crystal  space group  system  theory  result
AuScGe  P6₃mc, No. 186  -  ML-r²SCAN  mean sound velocity vm 2.62 km/s
In₂ZnSe₂Te₂  C2, No. 5  -  ML-r²SCAN  ΔE to next CB 1.11 eV
MgInIr₂  P2/m, No. 10  -  ML-r²SCAN  hyperbolic bandwidth 0.000 eV
InAsSb  P21  -  ML-r2SCAN+rVV10 and r2SCAN  electron-polaron mass m_pol 0.073 m_0
Pb₂KF₉  P3̄c1, No. 165  -  ML-r²SCAN  Young's modulus E 30.5 GPa
Mg₉V₂Si₈Ir₁₅Ru₂  P4/mbm, No. 127  -  ML-r²SCAN  average interband ε₂ between 800 and 2500 nm 31.8
Ni2ZrGa  Pmmn  -  ML-r²SCAN  density of states at the Fermi level 0.66 per eV per atom
Sr2ZrWO6  P21/c  -  ML-r2SCAN+U  elastic constant C33 296 GPa
Zr₁₁Sb₅  I422, No. 97  -  ML-r²SCAN  DOS(EF) (with SOC) 0.76 per eV per atom
TiCuAs2  P4/nmm  -  ML-r²SCAN  E_coh 4.05 eV per atom
Bi₂SO₆  P2₁/c, No. 14  temperature: 300 K  ML-r²SCAN  coherence contribution to lattice thermal conductivity in percent 23.6
Sr2Pd3AuZn4  P-4m2  -  ML-r²SCAN  rms Fermi velocity ⟨v_F²⟩^(1/2) 6.61 ×10⁵ m/s
OsPaSb₃  Pbcm, No. 57  -  ML-r²SCAN  absorption cross section per unit volume of a small sphere in water from 400 to 700 nm 10.3 μm²/μm³
InZr3Se4  Pm-3m  -  ML-r²SCAN  imaginary part of the interband dielectric function at 1.5 eV 9.0
LiPtAsS2  Cmc21  -  ML-r²SCAN  SOC-corrected formation energy -0.74 eV per atom
Zn2Sn2AsP3  P-1  -  ML-r²SCAN  birefringence Δn 0.067